# Neural-network predictions (not simulated directly)

LiCu₂PS₄ (I4̄2m, tetragonal), substitutional F on the S site (F_{S}), growth conditions giving the lowest defect formation energy by ML-r2SCAN with HSE06 band edges (remark: further charges may be stable) -> formation energy with Fermi level in mid gap 1.76 eV